Neural-network predictions for materials that may not exist:

formula	symmetry	theory	remark	result
1L-BiOI/NiSi2(111) interface	-	ML-r²SCAN+rVV10	-	unrelaxed separation energy per unit area 0.28 J/m^2
bilayer V2PtSe7	-	ML-r²SCAN+rVV10	this method failed a lab check	energy per unit area required to separate the layers 0.343 J/m^2
NaGaHfCl6	No. 4	ML-r²SCAN+rVV10	-	me* 3.2 m_e
Sc6WTe2	No. 189	ML-r2SCAN	-	rigidity modulus 41.0 GPa
RbLi2PTe4	No. 121	ML-r2SCAN	-	isotopically pure average lattice thermal conductivity at room temperature (r2SCAN, BTE) 0.82 W m-1 K-1
Ca2ScPd4Ga3	No. 115	ML-r2SCAN	-	plasma frequency 3.69 eV
In0.5625Al0.4375P/Zn0.75Mg0.25S0.25Se0.75 on Ge(110)	-	ML-HSE06 + spin-orbit coupling	this method failed a lab check	VBO (first layer − the second layer) 0.66 eV
a-SiZrON (24.4 at.% Si, 10.5 at.% Zr, 56 at.% O and 9.1 at.% N)	-	ML-r²SCAN+rVV10	a learned potential made the glass	E-modulus 92 GPa